Surrogate-model predictions

Within ML-r2SCAN+rVV10, V (110) bonded to thortveitite-structured Y2Si2O7 (110) (remark: this method failed a lab check: a work of adhesion's change between two substrates) is found to have a separation work of 1.64 J/m2.

Within ML-r2SCAN+rVV10, hexagonal Hf5Ge3 (0001) on trigonal BaMg2As2 (0001) (remark: this method failed a lab check: work of separation) is found to have an ideal work of separation (W_sep) of 2.29 J/m2.

orthorhombic CaZrO3 (010) on rhombohedral BaTiO3 (11-20) was studied in ML-r2SCAN+rVV10, where its ideal work of separation (W_sep) equals 1.41 J/m2.

P-3m1 SiTe2(0001) on P-3m1 SnS2(0001) was studied in ML-r2SCAN+rVV10 (remark: this method failed a lab check: work of separation), where its ideal work of separation (W_sep) equals 0.3 J/m2.

Within ML-r2SCAN+rVV10, orthorhombic In4Se3 (010) on tetragonal Cu2CdGeSe4 (001) is found to have an ideal work of separation (W_sep) of 0.33 J/m2.

hexagonal NiSb (0001) on rhombohedral RbErO2 (0001) was studied in ML-r2SCAN+rVV10 (remark: this method failed a lab check: work of separation), where its ideal work of separation (W_sep) equals 0.48 J/m2.

Within ML-r2SCAN+rVV10, columbite-type MgNb2O6 (100) on trigonal BaZnO2 (0001) is found to have an ideal work of separation (W_sep) of 1.72 J/m2.

Within ML-r2SCAN+rVV10, tetragonal TiAl3 (001) on tetragonal Rb2HgO2 (001) (remark: this method failed a lab check: work of separation) is found to have an ideal work of separation (W_sep) of 0.46 J/m2.

P63/mmc Er(10-10) on Pnma IrSi(011) was studied in ML-r2SCAN+rVV10, where its ideal work of separation (W_sep) equals 4.27 J/m2.

Within ML-r2SCAN+rVV10, hexagonal SrAs (10-10) on monoclinic SrBiO3 (010) is found to have an ideal work of separation (W_sep) of 2.18 J/m2.

Al3Sc(111) on Sb2O3(100) (valentinite structure) was studied in ML-r2SCAN+rVV10 (remark: this method failed a lab check: a work of adhesion's change between two substrates), where its separation work equals 0.48 J/m2.

Within ML-r2SCAN+rVV10, Pm-3m VIr3(111) on P63/mmc Os(10-10) is found to have an ideal work of separation (W_sep) of 5.62 J/m2.

Im-3m Ir3Ge7(110) on R3m RbIO3(11-20) was studied in ML-r2SCAN+rVV10 (remark: this method failed a lab check: work of separation), where its ideal work of separation (W_sep) equals 0.9 J/m2.

Within ML-r2SCAN+rVV10, rhombohedral MoS2 (0001) on rhombohedral Ca2PI (10-14) is found to have an ideal work of separation (W_sep) of 0.35 J/m2.

cubic Si (100) on SiO2 (001) [I-42d] was studied in ML-r2SCAN+rVV10, where its ideal work of separation (W_sep) equals 2.07 J/m2.

cubic CdSe (100) on rhombohedral KLaO2 (0001) was studied in ML-r2SCAN+rVV10, where its ideal work of separation (W_sep) equals 0.38 J/m2.